## As1 Ca1 F6 Tl1 (P312, No. 149)
ML-r²SCAN+rVV10 results
estimated minimum vertical gap between the valence and conduction bands: 4.73 eV

## Ca1 La2 Rh4 Sn3 (P-4m2, No. 115)
ML-r²SCAN results
Fermi-level DOS including spin-orbit effects: 0.634 per eV per atom